# ML estimates for real and hypothetical materials (not calculations)

ML-r2SCAN predicts that intermetallic Zn3Ti (P6_3/mmc) has a single-crystal elastic constant C12 of 82 GPa.

ML-r2SCAN predicts that intermetallic La3RhSn (C2/m) has a single-crystal elastic constant C12 of 36 GPa.

ML-r2SCAN gives intermetallic YRh2Pt (R-3m) a single-crystal elastic constant C12 of 140 GPa.

ML-r2SCAN predicts that K4Bi3SbO12 (R-3) has a single-crystal elastic constant C12 of 53 GPa.

ML-r2SCAN predicts that YZr7Fe12Si4 (yttrium zirconium iron silicide) (Cmcm) has a single-crystal elastic constant C12 of 84 GPa.

ML-r2SCAN gives Ni2GaIrO6 (nickel gallium iridium oxide) (P2_1/c) a single-crystal elastic constant C12 of 151 GPa.

ML-r2SCAN predicts that RbSc5Te8 (C2/m) has a single-crystal elastic constant C12 of 17 GPa.

ML-r2SCAN gives K6Na2LiSb3P6O27 (P-3) a single-crystal elastic constant C12 of 28 GPa.

ML-r2SCAN+rVV10 predicts that CaY8GeTe4Se2 (P2/m) has a single-crystal elastic constant C12 of 34 GPa.

ML-r2SCAN gives HgSnP4O12 (C2/c) a single-crystal elastic constant C12 of 19 GPa.

ML-r2SCAN gives Zr2V2C3 (zirconium vanadium carbide) (C2/m) a single-crystal elastic constant C12 of 123 GPa.

ML-r2SCAN gives MgZn3(GeO3)4 (R-3) a single-crystal elastic constant C12 of 159 GPa.

ML-r2SCAN gives intermetallic BaTl2 (P6_3/mmc) a single-crystal elastic constant C12 of 24 GPa.

ML-r2SCAN gives intermetallic BaSr3Zn3 (R-3m) a single-crystal elastic constant C12 of 13 GPa.

ML-r2SCAN gives LaRh2BiSb (lanthanum rhodium bismuth antimonide) (P4/nmm) a single-crystal elastic constant C12 of 77 GPa.

ML-r2SCAN predicts that Ag6InF12 (silver indium fluoride) (R-3) has a single-crystal elastic constant C12 of 59 GPa.

ML-r2SCAN gives ZrTiAs2S2 (Imm2) a single-crystal elastic constant C12 of 42 GPa.

ML-r2SCAN gives Y2IrAuN (yttrium iridium gold nitride) (P4/mmm) a single-crystal elastic constant C12 of 65 GPa.

ML-r2SCAN+rVV10 predicts that Sn5Te4O (I4/mmm) has a single-crystal elastic constant C12 of 48 GPa.

ML-r2SCAN gives intermetallic V15Cu2Pd17Rh3 (P1) a single-crystal elastic constant C12 of 133 GPa.

ML-r2SCAN predicts that ZrTiZnGe (zirconium titanium zinc germanide) (P4mm) has a single-crystal elastic constant C12 of 100 GPa.

ML-r2SCAN predicts that intermetallic CaScPd6 (P-6m2) has a single-crystal elastic constant C12 of 110 GPa.

ML-r2SCAN predicts that Be2Ag2NiO2Se2 (I4/mmm) has a single-crystal elastic constant C12 of 90 GPa.

ML-r2SCAN predicts that CrPd3Au12 (P4/mmm) has a single-crystal elastic constant C12 of 145 GPa.

ML-r2SCAN predicts that Ti3Fe3Ni5Sn12W6 (P-4) has a single-crystal elastic constant C12 of 84 GPa.

ML-r2SCAN gives intermetallic TcFeGa2 (Cmmm) a single-crystal elastic constant C12 of 138 GPa.

ML-r2SCAN+U gives Ni3TiSb2(PO4)6 (R3) a single-crystal elastic constant C12 of 66 GPa.

ML-r2SCAN+rVV10 gives C28H32Br2MnN8O2 (P-1) a single-crystal elastic constant C12 of 10 GPa.

ML-r2SCAN predicts that Fe2Co5Cu4Bi4Pt4 (Amm2) has a single-crystal elastic constant C12 of 103 GPa.

ML-r2SCAN predicts that gadolinium tantalate (C2/c) has a single-crystal elastic constant C12 of 86 GPa.

ML-r2SCAN predicts that Ga7B3 (gallium boride) (P-1) has a single-crystal elastic constant C12 of 43 GPa.

ML-r2SCAN predicts that Be8Al5B4 (Cmmm) has a single-crystal elastic constant C12 of 52 GPa.